Estimates from a network trained on simulations for materials that may not exist:

According to ML-r²SCAN, V3Sn2C (vanadium tin carbide) in P4132, No. 213 has a perceptual lightness L* of 74.6.
At the ML-r²SCAN level, Au8Al6Mn2Zr5Ca in Amm2, No. 38 shows a perceptual lightness L* of 78.3.
At the ML-r²SCAN level, Er2Ni12As7 in P-6 shows a perceptual lightness L* of 73.4.
At the ML-r²SCAN level, Sr3Mg4Au4 intermetallic in I-43m, No. 217 shows a perceptual lightness L* of 87.5.
According to ML-r²SCAN, EuHf10Cu2Ag8Pd2 in P31m has a perceptual lightness L* of 77.2.
At the ML-r²SCAN level, La2FNi4Ga3 in Pmmm, No. 47 shows a perceptual lightness L* of 77.5.
At the ML-r²SCAN level, Al2CuLi2 intermetallic in I4mm, No. 107 shows a perceptual lightness L* of 79.7.
At the ML-r²SCAN level, TiZn2Ga intermetallic in P4/mmm, No. 123 shows a perceptual lightness L* of 74.7.
According to ML-r²SCAN, LaPdPt intermetallic in I4mm, No. 107 has a perceptual lightness L* of 74.4.
According to ML-r2SCAN+rVV10, Y8AsTe3Se3 in P3, No. 143 has a perceptual lightness L* of 66.7.
At the ML-r²SCAN level, NbTe2Ir4PbAu in P63mc, No. 186 shows a perceptual lightness L* of 77.2.
According to ML-r2SCAN+U, K9Sr3In4Rh12O38 in Im-3 has a perceptual lightness L* of 55.9.